Machine-learning estimates (not simulated directly):

Formula  Space group  Case  Method  Remark  Result
C16H6O8Ge2  No. 12  -  ML-r²SCAN and r²SCAN+rVV10  -  static relative permittivity 4.57
AlNaS4Se2  No. 121  300 K  ML-r2SCAN  -  isotopically pure κph 0.94 W/(m·K)
La2MnO6Sr  No. 2  vacancy-mediated La self-diffusion, ion charge: 2, path: the easiest  ML-HSE06 on a learned potential's paths  -  migration energy ΔEm 2.47 eV
Zr3Sc7Si4  C2/m  (10-1) surface  ML-r2SCAN  -  work function 3.32 eV
K2Na3O10P3  No. 15  -  ML-r2SCAN  -  electron band mass 0.53 mₑ
AlIr(101) surface  No. 62  -  ML-RPBE  -  ΔE_ads(CO) at the RPBE level -1.67 eV
film of NiMnSb(111) on NdRhO3(100)  -  -  ML-r²SCAN+rVV10  this method failed a lab check  interfacial work of separation 2.68 J m⁻²
Ga12NiPd2Sc3  No. 115  -  ML-r2SCAN  -  predicted bandgap energy 0.00 eV